Machine-learning estimates, not calculations

Q: What does estimated DFT-HSE06 give for Be on the Hf site adjacent to Sc on the Hf site (Be(Hf)–Sc(Hf)) in monoclinic HfO2?
A: The Eb (isolated defects minus complex) for Fermi level at the host's own trapped hole's level is 0.72 eV.